Rough figures, taken from calculations and perturbed at random

[approximate HSE06] α-quartz SiO2 (space group P3221), B on Si's site next to Zr on Si's site: pair binding energy for neutral defects (energy released on pairing) = 0.38 eV